Estimated by a model fitted to DFT

{"compound": "bixbyite Sc2O3", "space_group": "Ia-3", "system": "boron–vacancy pair moving on the scandium sublattice, -3 charge state", "method": "estimated hybrid DFT (HSE06)", "migration barrier [eV]": 2.17}
{"compound": "HfO2", "space_group": "Pca21", "system": "Cu on Hf's site next to Mg on Hf's site", "method": "ML-estimated hybrid DFT (HSE06)", "association energy (neutral pair from neutral constituents, > 0 is attractive) [eV]": 1.45}
{"compound": "Ca1 F2", "space_group": "Fm-3m", "system": "cobalt–phosphorus defect pair (Co_i–P_Ca)", "method": "ML-predicted hybrid DFT (HSE06)", "association energy ((P_Ca-Co_i)⁺³ formed from P_Ca⁺¹ + Co_i⁺², > 0 is attractive) [eV]": 0.11}
{"compound": "m-ZrO2", "system": "lithium–lanthanum defect pair (Li_i–La_Zr)", "method": "estimated hybrid DFT (HSE06)", "remark": "shallow levels aren't counted", "(−2/−1) double acceptor level above the valence band [eV]": 5.21}